Calculated results with some random noise added

wurtzite GaN, B on Ga's site next to interstitial N
functional: approximate HSE06
charge-neutral pair binding energy: 1.76 eV